Throughout this document, values are a machine-learned model's estimates of what the named functional would produce, not calculations or measurements. Some random noise has been added.

The ML-predicted HSE06 hybrid DFT number for the trapping energy (energy released when the neutral cluster binds one more neutral interstitial) of the defect in Ge (germanium) made by adding an interstitial chromium atom to a vacancy whose nearest neighbours include four Si is 3.7 eV.
Note on the Au_i–Nb_i complex in diamond cubic Si (Fd-3m): complex binding energy for neutral defects (> 0 is attractive) with ML-predicted HSE06 hybrid DFT is about 1.1 eV.
The table lists the ML-predicted HSE06 hybrid DFT binding energy of the added interstitial for a single cobalt interstitial added to the vacancy-centred PV cluster in diamond cubic silicon (Fd-3m, #227) (remark: all defects neutral) as about 4.32 eV.
The entry for interstitial tantalum held at the vacancy-dopant cluster Bi2V in diamond cubic Si (Fd-3m) (remark: all defects neutral) records the ML-predicted HSE06 hybrid DFT stepwise interstitial binding energy as 2.3 eV.
ML-predicted HSE06 hybrid DFT association energy (neutral defects, energy cost of separating the pair) for interstitial Li complexed with Mo at a substitutional site in diamond cubic silicon: 1.7 eV.
For N$_\text{i}$–Pd$_\text{Si}$ in zinc-blende Si$_{0.5}$Ge$_{0.5}$ (ordered alloy phase), the binding energy for neutral defects (positive = bound) at the ML-predicted HSE06 hybrid DFT level of theory is about 0.9 eV.
Method: ML-predicted HSE06 hybrid DFT; property: capture energy (drop in energy on adding one neutral interstitial to the neutral cluster); structure: α-germanium containing one aluminum atom in an interstitial position attached to a vacant site bordered by one Bi in substitutional positions; value: 4.5 eV.
The binding energy E_b (neutral defects, isolated defects minus complex) for the Al_{Ge}–C_{Si} complex in zinc-blende SiGe (an ordered alloy), according to ML-predicted HSE06 hybrid DFT, is 0.7 eV.
Entry for the Mg_Si-N_Si associate in Si: ML-predicted HSE06 hybrid DFT pairing energy for neutral pair from neutral constituents (energy cost of separating the pair) = about 2.8 eV.
